Estimates from a network trained on simulations for real and hypothetical materials (not simulated directly):

We ran ML-r2SCAN on the (1 1 -1) surface of Pt5As2 [C2/c] and found that its γ_surf is 1.00 J m⁻².
We ran ML-r2SCAN on the (100) surface of La8Sn5As [I-4] and found that its γ_surf is 0.88 J m⁻².